Neural-network predictions for possibly hypothetical materials (not first-principles results):

compound & symmetry & case & theory & remark & result \\
\hline
Cd$_x$Mg$_{1-x}$S (x = 0.75)–Ge heterointerface, (001) orientation, at the in-plane lattice constant of Si & - & - & ML-HSE06 + SOC & this method failed a lab check & hole barrier from the first layer into the second -2.11 eV \\
rubidium lutetium molybdenum oxide (RbLuMo$_2$O$_8$) & #164 & - & ML-HSE06 & - & electronic permittivity 2.76 \\
La5In8Ni6Pd12Ru4 & R3 & - & ML-r2SCAN & without LO-TO splitting & highest zone-center phonon 237 cm-1 \\
Re(0001) on BP(110) (zinc blende structure) & - & - & ML-r²SCAN+rVV10 with HSE06 band edges & - & electron barrier 1.31 eV \\
YPt$_3$ contact to 4H-SiC(000$\bar{1}$) & - & - & ML-r2SCAN & - & interface energy 0.89 J/m² \\
indium aluminum telluride (In$_4$Al$_2$Te$_9$) & #36 & (010) face & an ML model of the study of adsorption in HSE06+D4 (starting from r²SCAN+rVV10's structures) & - & adsorption energy of O by HSE06+D4 1.15 eV \\
Os$_4$Sb$_3$Se$_5$ & #146 & - & ML-r²SCAN+rVV10 & - & formation energy -0.19 eV/atom \\
(100)-oriented GaZn$_4$Al$_3$Ba$_4$Si$_8$ surface & #5 & - & ML-r2SCAN & - & surface energy 0.76 J/m2 \\
Al$_7$Ca$_4$B$_3$O$_{19}$ & #216 & - & ML-r2SCAN & - & estimated band gap 4.81 eV \\
intermetallic SrIrPd & #62 & neutral $\mathrm{V_{Ir}}$, Ir-rich growth conditions & ML-r2SCAN & - & formation energy 0.77 eV \\
intermetallic ZrNi$_3$ & #194 & - & ML-r2SCAN & - & formation energy -0.43 eV/atom \\
(108)-oriented Hg$_3$Zn$_3$TeSe$_7$ surface & #61 & from the bulk band edges & ML-HSE06 & - & ionization potential 5.71 eV \\
C10H18N8S2 & C2/c & - & ML-r²SCAN and r²SCAN+rVV10 & - & static dielectric constant 3.97 \\
melt-quenched amorphous In–Zn–Ga–O (20 at.% In, 17.9 at.% Zn, 5.7 at.% Ga and 56.4 at.% O) & - & - & ML-r²SCAN+rVV10 & a learned potential made the glass & formation energy -1.72 eV/atom \\
CaAg2HfO4 & Pbcm & - & ML-r2SCAN & - & formation energy -2.32 eV/atom \\
niobium selenide (Nb$_2$Se$_5$) & #166 & - & ML-r²SCAN+rVV10 & - & estimated band gap 0.00 eV \\
intermetallic FeCoReNi & #65 & - & ML-r2SCAN & - & estimated band gap 0.00 eV \\
Zn$_x$Cd$_{1-x}$Se (x = 0.375)–AlAs$_{1-x}$Sb$_x$ (x = 0.4375) heterointerface, (001) orientation, at the in-plane lattice constant of In$_{0.5625}$Ga$_{0.4375}$As & - & - & ML-HSE06 + SOC & this method failed a lab check & hole barrier from the first layer into the second -0.91 eV \\
cesium manganese oxide (Cs$_2$MnO$_4$) & #62 & - & ML-PBEsol+U & without LO-TO splitting & highest zone-center phonon 907 cm-1 \\
La8Sb3As9H12O36 & Pnma & (210) surface, from the bulk band edges & ML-r2SCAN & - & ionization potential 6.09 eV \\
amorphous Si61Al24B15 oxide & - & - & ML-r²SCAN+rVV10 & a learned potential made the glass & Young's modulus 66 GPa \\
(001)-oriented InBr$_2$F surface & #71 & - & ML-r²SCAN+rVV10 & - & ionization potential 7.65 eV \\
Hf4NiP & P4/mcc & (100) surface & ML-r2SCAN & - & work function 3.90 eV \\
scandium zirconium nitride (Sc$_3$ZrN) & #11 & (10$\bar{1}$) face & ML-r2SCAN & - & surface energy 1.45 J/m2 \\